However they are worded, all statements below give machine-learned estimates of the named method's results, not calculations or measurements. Some random noise has been added.

The ML-DFT-r2SCAN prediction for the best-site segregation energy of a single Zr interstitial at the plane of contact between LuSi and SiGe(001) (remark: an idealized interface) is -1.72 eV.
Based on ML-DFT-r2SCAN, the energy of segregation (dopant at the optimal interface site minus dopant in the semiconductor) for the N_i defect where Sn meets Si(111) (remark: an idealized interface) is estimated at -0.9 eV.
Evaluating the interface segregation energy for Cu at an interstitial site at the interface of Si(110) with an overlayer of Rh2Si (Co2Si type) (remark: an idealized interface) with ML-DFT-r2SCAN gives -0.89 eV.
ML-DFT-r2SCAN puts the work of separation for the interface between In(101) and V-terminated VB2(0001) (aluminium diboride structure) containing 7.2e14 atoms/cm² of C (remark: not checked against measurements) at about 1.81 J/m2.
The binding energy Eb (isolated defects minus complex) for neutral defects that ML-DFT-HSE06 assigns to C on Se's site next to Ga on W's site in 2H-WSe2 (P63/mmc) is 0.68 eV.
Entry for the Ag(001)-on-TiN(110) (rock salt structure) interface carrying 13.2 atoms/nm² of S (remark: not checked against measurements): ML-DFT-r2SCAN relaxed separation energy per unit area = about 0.5 J/m2.
For the interface segregation energy of the IrGa (relaxed from COD 1523837)/Si(111) interface with Mn at an interstitial site (remark: an idealized interface), ML-DFT-r2SCAN yields about -2.24 eV.
What does ML-r2SCAN+rVV10 give for the work of separation (relaxed, with the impurity staying on whichever surface gives the lower energy) of Ru(0001) on O-terminated PdCoO2(0001) (delafossite structure) with 6.3 B atoms per square nanometre where the two meet (remark: this method has passed no lab check, and failed one on pairs that react)? about 4.0 J/m2.
